ML-r2SCAN meta-GGA predicts that the a-Al2O3/Lu3Pt interface, interfacial oxygen 2 nm⁻² (remark: a learned potential made the glass) has an unrelaxed Wad of 3.80 J m-2.
ML-r²SCAN with hybrid band edges predicts that the a-Be0.8Ti0.2O1.2–Si interface (remark: a learned potential made the glass; this method failed a lab check) has a conduction-edge offset (Be0.8Ti0.2O1.2 relative to Si) of 1.10 eV.
ML-r2SCAN meta-GGA predicts that C17H14ClN3O4 (100) in C2/c has a γ_surf of 0.07 J m-2.
ML-r²SCAN+rVV10 gives tetragonal Pb2ZrTiO6(110) [perovskite (100)] with a cubic SnF3(100) overlayer (remark: this method failed a lab check) an ideal work of separation of 1.05 J m-2.
ML-HSE06 + SOC predicts that the junction between Al0.3125Ga0.6875N and In0.125Al0.875N, (10−10) orientation, at the in-plane lattice constant of In0.0625Al0.9375N (remark: this method failed a lab check) has a valence band offset (Al0.3125Ga0.6875N relative to In0.125Al0.875N) of 0.25 eV.
ML-r²SCAN+rVV10 predicts that InTe2 in C2/m has an incompressibility of 27.0 GPa.
ML-r²SCAN with hybrid band edges gives amorphous Zr0.9Nb0.1O1.49N0.37 on monolayer WS2 (remark: a learned potential made the glass; this method failed a lab check) a conduction-edge offset (Zr0.9Nb0.1O1.49N0.37 relative to WS2) of 0.94 eV.
ML-r2SCAN meta-GGA predicts that Pa2SnO6 in P-1 has a formation enthalpy of -3.31 eV/atom.
ML-r2SCAN meta-GGA gives NaTa3O8 in P21/c an electronic contribution to the dielectric constant from r2SCAN of 4.54.
ML-r²SCAN+rVV10 with HSE06 band edges predicts that cubic ScN(100) on top of post-perovskite CaPtO3(110) has a valence band offset (ScN relative to CaPtO3) of 0.86 eV.
ML-r2SCAN meta-GGA gives PbLaO3 (211) in Pm-3m a γ_surf of 0.27 J m-2.
ML-r²SCAN+rVV10 with HSE06 band edges gives neodymium substituting for cadmium (NdCd) in AgCd2GaSe4 in I-42m (remark: further charges may be stable; 4f levels left out) a (-/0) level relative to the valence band maximum of 1.78 eV.
ML-HSE06 hybrid DFT predicts that Ba2SnAs2 in P21/c has an estimated band-gap energy of 0.87 eV.
ML-r²SCAN+D3 predicts that amorphous Ge0.5Si0.13Se0.12S0.25 (remark: a learned potential made the glass) has a ΔEf of -0.12 eV/atom.
ML-r²SCAN+rVV10 predicts that Zr9O10Te8 in I4/mmm has a formation enthalpy of -2.58 eV/atom.
ML-r²SCAN with HSE06 band edges gives carbon substituting for phosphorus (CP) in CaIr2P2 in P3221 (remark: further charges may be stable) a (-/0) level relative to the valence band maximum of 0.01 eV.